tetragonal ordered Sr6Ti2Al0.5In2.5 (#140); ML-DFT-r2SCAN; color coordinate L* 76.7